# ML estimates for possibly hypothetical materials

Calculations on C1 Co2 O16 P3 Sb2 in No. 2 with ML-r2SCAN+U yield a bulk modulus B of 68 GPa.
Calculations on As3 S6 Sc1 in No. 11 with ML-r2SCAN+rVV10 yield a bulk modulus B of 33.4 GPa.
Calculations on B8 Ba4 Fe5 Ir5 in No. 147 with ML-r2SCAN meta-GGA yield a bulk modulus B of 95 GPa.
With ML-GGA-PBEsol, we obtain for Zn2AlSi2 in C2/m a bulk modulus B of 79 GPa.
With ML-r2SCAN+U, we obtain for Lu1 Mg7 O8 in No. 139 a bulk modulus B of 160 GPa.
With ML-r2SCAN meta-GGA, we obtain for O6 Ti1 Zr2 in No. 141 a bulk modulus B of 187 GPa.
With ML-r2SCAN meta-GGA, we obtain for Ag37 Pb2 in No. 147 a bulk modulus B of 94 GPa.
With ML-r2SCAN meta-GGA, we obtain for ZnCuNiO3 in P-1 a bulk modulus B of 164 GPa.